A fitted model's guesses:

| Compound | Functional | Interface dipole [eV] |
|---|---|---|
| Fd-3m NdPt2(110) on I-42d CuGaSe2(110) | ML-r²SCAN+rVV10 | -1.26 |